- Mn₃Zn₄Co₂Si₆ [Pmmn]: ML-DFT (r2SCAN) V/N 13.0 Å³ per atom
- Sc₃PtAu₂ [P4/mmm]: ML-DFT (r2SCAN) V/N 18.8 Å³ per atom